- TaRhP in F-43m: ML-DFT (r2SCAN) phonon contribution to the Helmholtz free energy (T = 50 K) 36.1 meV/atom
- Ru$_2$MnBa$_3$O$_9$ in Pnma, no. 62: ML-r2SCAN+U phonon contribution to the Helmholtz free energy (T = 50 K) 54.4 meV/atom
- FeLa$_2$BaSe$_5$ in I4/mcm, no. 140: ML-r2SCAN+rVV10 phonon contribution to the Helmholtz free energy (T = 50 K) 21.0 meV/atom
- AlP$_7$Ir$_7$Pt$_7$ in I4$_1$md, no. 109: ML-DFT (r2SCAN) phonon contribution to the Helmholtz free energy (T = 50 K) 37.3 meV/atom
- BaLa$_3$B$_4$O$_{12}$ in R32, no. 155: ML-DFT (r2SCAN) phonon contribution to the Helmholtz free energy (T = 50 K) 82.2 meV/atom
- Ba3Te2Se in Pc: ML-r2SCAN+rVV10 phonon contribution to the Helmholtz free energy (T = 50 K) 14.1 meV/atom
- Ba3GeNb32O56 in P1: ML-DFT (r2SCAN) phonon contribution to the Helmholtz free energy (T = 50 K) 65.2 meV/atom
- CdTbCsSe$_3$ in Cmcm, no. 63: ML-r2SCAN+rVV10 phonon contribution to the Helmholtz free energy (T = 50 K) 19.0 meV/atom
- LaAg(SeO4)2 in P-1: ML-DFT (r2SCAN) phonon contribution to the Helmholtz free energy (T = 50 K) 65.3 meV/atom
- YNaGe in P$\bar{6}$2m, no. 189: ML-DFT (r2SCAN) phonon contribution to the Helmholtz free energy (T = 50 K) 26.4 meV/atom
- GaMnZr in Pnma, no. 62: ML-DFT (r2SCAN) phonon contribution to the Helmholtz free energy (T = 50 K) 31.1 meV/atom
- SnMn in P6/mmm, no. 191: ML-DFT (r2SCAN) phonon contribution to the Helmholtz free energy (T = 50 K) 26.8 meV/atom
- Li2PbGeS4 in I-42m: ML-r2SCAN+rVV10 phonon contribution to the Helmholtz free energy (T = 50 K) 40.2 meV/atom
- ScAgMgS$_3$ in P2$_1$/m, no. 11: ML-DFT (r2SCAN) phonon contribution to the Helmholtz free energy (T = 50 K) 35.7 meV/atom
- W$_2$CaLa$_2$Ba$_2$O$_{12}$ in P$\bar{1}$, no. 2: ML-DFT (r2SCAN) phonon contribution to the Helmholtz free energy (T = 50 K) 57.4 meV/atom
- ScSb$_3$S$_6$ in Pnma, no. 62: ML-r2SCAN+rVV10 phonon contribution to the Helmholtz free energy (T = 50 K) 33.9 meV/atom